## In₀.₄₃₇₅Ga₀.₅₆₂₅As₀.₁₈₇₅P₀.₈₁₂₅/InAlP (In fraction 0.3125) heterostructure on GaAs(001)
ML-HSE06 + SOC results
remark: this method failed a lab check
electron barrier from In₀.₄₃₇₅Ga₀.₅₆₂₅As₀.₁₈₇₅P₀.₈₁₂₅ into In₀.₃₁₂₅Al₀.₆₈₇₅P: -0.09 eV

## InAsP (P fraction 0.0625)/InAlAs (In fraction 0.4375) heterostructure on InP(001)
ML-HSE06 + SOC results
remark: this method failed a lab check
electron barrier from InAs₀.₉₃₇₅P₀.₀₆₂₅ into In₀.₄₃₇₅Al₀.₅₆₂₅As: 0.75 eV

## InGaAs (In fraction 0.125)/In₀.₀₆₂₅Al₀.₅Ga₀.₄₃₇₅As₀.₈₁₂₅P₀.₁₈₇₅ heterostructure on In₀.₆₂₅Al₀.₃₇₅As(110)
ML-HSE06 + SOC results
remark: this method failed a lab check
electron barrier from In₀.₁₂₅Ga₀.₈₇₅As into In₀.₀₆₂₅Al₀.₅Ga₀.₄₃₇₅As₀.₈₁₂₅P₀.₁₈₇₅: 0.59 eV

## Si/Si₀.₇₁₈₇₅Ge₀.₂₁₈₇₅Sn₀.₀₆₂₅ heterostructure on GaAs(001)
ML-HSE06 + SOC results
remark: this method failed a lab check
electron barrier from Si into Si₀.₇₁₈₇₅Ge₀.₂₁₈₇₅Sn₀.₀₆₂₅: 0.31 eV

## InGaSb (In fraction 0.125)/InGaSb (In fraction 0.4375) heterostructure on InP(001)
ML-HSE06 + SOC results
remark: this method failed a lab check
electron barrier from In₀.₁₂₅Ga₀.₈₇₅Sb into In₀.₄₃₇₅Ga₀.₅₆₂₅Sb: -0.15 eV

## GaAsSb (Sb fraction 0.4375)/InAlP (In fraction 0.25) heterostructure on GaAs(001)
ML-HSE06 + SOC results
remark: this method failed a lab check
electron barrier from GaAs₀.₅₆₂₅Sb₀.₄₃₇₅ into In₀.₂₅Al₀.₇₅P: -0.24 eV

## AlGaAs (Al fraction 0.4375)/ZnCdS (Zn fraction 0.375) heterostructure on GaAs(001)
ML-HSE06 + SOC results
remark: this method failed a lab check
electron barrier from Al₀.₄₃₇₅Ga₀.₅₆₂₅As into Zn₀.₃₇₅Cd₀.₆₂₅S: -0.80 eV

## In0.875Ga0.125As0.5Sb0.5/AlSb on In0.1875Al0.8125Sb(001)
ML-HSE06 + SOC results
remark: this method failed a lab check
electron barrier from In₀.₈₇₅Ga₀.₁₂₅As₀.₅Sb₀.₅ into AlSb: 1.16 eV

## AlAs/InAsP (P fraction 0.625) heterostructure on InP(001)
ML-HSE06 + SOC results
remark: this method failed a lab check
electron barrier from AlAs into InAs₀.₃₇₅P₀.₆₂₅: -0.51 eV

## AlGaP (Al fraction 0.75)/AlGaP (Al fraction 0.3125) heterostructure on GaP(001)
ML-HSE06 + SOC results
remark: this method failed a lab check
electron barrier from Al₀.₇₅Ga₀.₂₅P into Al₀.₃₁₂₅Ga₀.₆₈₇₅P: 0.28 eV

## ZnCdTe (Zn fraction 0.1875)/CdMgTe (Cd fraction 0.125) heterostructure on CdTe(001)
ML-HSE06 + SOC results
remark: this method failed a lab check
electron barrier from Zn₀.₁₈₇₅Cd₀.₈₁₂₅Te into Cd₀.₁₂₅Mg₀.₈₇₅Te: 0.78 eV

## InAlAs (In fraction 0.75)/Zn₀.₂₅Cd₀.₃₁₂₅Mg₀.₄₃₇₅S₀.₅Se₀.₅ heterostructure on InP(110)
ML-HSE06 + SOC results
remark: this method failed a lab check
electron barrier from In₀.₇₅Al₀.₂₅As into Zn₀.₂₅Cd₀.₃₁₂₅Mg₀.₄₃₇₅S₀.₅Se₀.₅: 0.22 eV

## InAs0.125P0.4375Sb0.4375/GaP on GaSb(001)
ML-HSE06 + SOC results
remark: this method failed a lab check
electron barrier from InAs₀.₁₂₅P₀.₄₃₇₅Sb₀.₄₃₇₅ into GaP: -0.10 eV

## AlP0.75Sb0.25/In0.3125Ga0.6875P0.875Sb0.125 on Ge(110)
ML-HSE06 + SOC results
remark: this method failed a lab check
electron barrier from AlP₀.₇₅Sb₀.₂₅ into In₀.₃₁₂₅Ga₀.₆₈₇₅P₀.₈₇₅Sb₀.₁₂₅: 0.29 eV

## CdMgS (Cd fraction 0.1875)/Cd₀.₉₃₇₅Mg₀.₀₆₂₅S₀.₈₇₅Te₀.₁₂₅ heterostructure on GaSb(001)
ML-HSE06 + SOC results
remark: this method failed a lab check
electron barrier from Cd₀.₁₈₇₅Mg₀.₈₁₂₅S into Cd₀.₉₃₇₅Mg₀.₀₆₂₅S₀.₈₇₅Te₀.₁₂₅: -0.89 eV

## SiSn (Sn fraction 0.0625)/SiGe (Ge fraction 0.53125) heterostructure on Si₀.₂₅Ge₀.₇₅(001)
ML-HSE06 + SOC results
remark: this method failed a lab check
electron barrier from Si₀.₉₃₇₅Sn₀.₀₆₂₅ into Si₀.₄₆₈₇₅Ge₀.₅₃₁₂₅: 0.34 eV

## Hg0.3125Zn0.375Cd0.3125Se/In0.5Al0.4375Ga0.0625As on InAs0.25P0.75(001)
ML-HSE06 + SOC results
remark: this method failed a lab check
electron barrier from Hg₀.₃₁₂₅Zn₀.₃₇₅Cd₀.₃₁₂₅Se into In₀.₅Al₀.₄₃₇₅Ga₀.₀₆₂₅As: 0.60 eV

## AlGaAs (Al fraction 0.3125)/In₀.₄₃₇₅Ga₀.₅₆₂₅As₀.₉₃₇₅Sb₀.₀₆₂₅ heterostructure on GaP₀.₅₆₂₅Sb₀.₄₃₇₅(001)
ML-HSE06 + SOC results
remark: this method failed a lab check
electron barrier from Al₀.₃₁₂₅Ga₀.₆₈₇₅As into In₀.₄₃₇₅Ga₀.₅₆₂₅As₀.₉₃₇₅Sb₀.₀₆₂₅: -0.56 eV

## SiGe (Ge fraction 0.59375)/GaAs heterostructure on Si₀.₁₂₅Ge₀.₈₇₅(001)
ML-HSE06 + SOC results
remark: this method failed a lab check
electron barrier from Si₀.₄₀₆₂₅Ge₀.₅₉₃₇₅ into GaAs: 0.16 eV

## In0.5Al0.5As0.875Sb0.125/Zn0.25Mg0.75Se0.75Te0.25 on ZnTe(001)
ML-HSE06 + SOC results
remark: this method failed a lab check
electron barrier from In₀.₅Al₀.₅As₀.₈₇₅Sb₀.₁₂₅ into Zn₀.₂₅Mg₀.₇₅Se₀.₇₅Te₀.₂₅: 0.54 eV

## SiGe (Ge fraction 0.96875)/GaAs heterostructure on InAs(001)
ML-HSE06 + SOC results
remark: this method failed a lab check
electron barrier from Si₀.₀₃₁₂₅Ge₀.₉₆₈₇₅ into GaAs: 0.13 eV

## Si₀.₆₂₅Ge₀.₂₅Sn₀.₁₂₅/SiGe (Ge fraction 0.40625) heterostructure on Ge(001)
ML-HSE06 + SOC results
remark: this method failed a lab check
electron barrier from Si₀.₆₂₅Ge₀.₂₅Sn₀.₁₂₅ into Si₀.₅₉₃₇₅Ge₀.₄₀₆₂₅: -0.14 eV

## InGaP (In fraction 0.875)/CdS heterostructure on GaP(110)
ML-HSE06 + SOC results
remark: this method failed a lab check
electron barrier from In₀.₈₇₅Ga₀.₁₂₅P into CdS: -0.32 eV

## Zn₀.₆₂₅Mg₀.₃₇₅S₀.₃₇₅Se₀.₆₂₅/MgSSe (Se fraction 0.1875) heterostructure on Ge(110)
ML-HSE06 + SOC results
remark: this method failed a lab check
electron barrier from Zn₀.₆₂₅Mg₀.₃₇₅S₀.₃₇₅Se₀.₆₂₅ into MgS₀.₈₁₂₅Se₀.₁₈₇₅: 0.43 eV

## In0.875Al0.125Sb/In0.75Al0.25As on GaSb(001)
ML-HSE06 + SOC results
remark: this method failed a lab check
electron barrier from In₀.₈₇₅Al₀.₁₂₅Sb into In₀.₇₅Al₀.₂₅As: -0.59 eV

## ZnMgSe (Zn fraction 0.75)/AlAs heterostructure on GaAs(110)
ML-HSE06 + SOC results
remark: this method failed a lab check
electron barrier from Zn₀.₇₅Mg₀.₂₅Se into AlAs: 0.12 eV

## AlGaP (Al fraction 0.25)/AlP heterostructure on GaP(001)
ML-HSE06 + SOC results
remark: this method failed a lab check
electron barrier from Al₀.₂₅Ga₀.₇₅P into AlP: -0.48 eV

## AlGaAs (Al fraction 0.0625)/AlP heterostructure on GaAs(001)
ML-HSE06 + SOC results
remark: this method failed a lab check
electron barrier from Al₀.₀₆₂₅Ga₀.₉₃₇₅As into AlP: -0.37 eV

## CdSe/In0.4375Al0.375Ga0.1875As on Zn0.125Mg0.875Se(001)
ML-HSE06 + SOC results
remark: this method failed a lab check
electron barrier from CdSe into In₀.₄₃₇₅Al₀.₃₇₅Ga₀.₁₈₇₅As: 0.51 eV

## InAlAs (In fraction 0.75)/InAlAs (In fraction 0.3125) heterostructure on In₀.₃₇₅Al₀.₆₂₅As(001)
ML-HSE06 + SOC results
remark: this method failed a lab check
electron barrier from In₀.₇₅Al₀.₂₅As into In₀.₃₁₂₅Al₀.₆₈₇₅As: 0.64 eV

## In0.5Al0.0625Ga0.4375As/In0.25Al0.75As on In0.5Ga0.5As(110)
ML-HSE06 + SOC results
remark: this method failed a lab check
electron barrier from In₀.₅Al₀.₀₆₂₅Ga₀.₄₃₇₅As into In₀.₂₅Al₀.₇₅As: 0.71 eV

## Si0.59375Ge0.28125Sn0.125/Hg0.25Zn0.375Mg0.375S on Ge(001)
ML-HSE06 + SOC results
remark: this method failed a lab check
electron barrier from Si₀.₅₉₃₇₅Ge₀.₂₈₁₂₅Sn₀.₁₂₅ into Hg₀.₂₅Zn₀.₃₇₅Mg₀.₃₇₅S: -0.16 eV